Estimated by a model fitted to DFT

silicon, C_i interstitial beside a Ba atom occupying a Si site | estimated HSE06 (remark: shallow levels aren't counted) | transition level above valence band (+1/0) 0.39 eV
4H-SiC (P63mc), one Cl atom in an interstitial position adjacent to substitutional Pd on the Si site | ML-HSE06 | binding energy with the Fermi level at the valence band's top 0.61 eV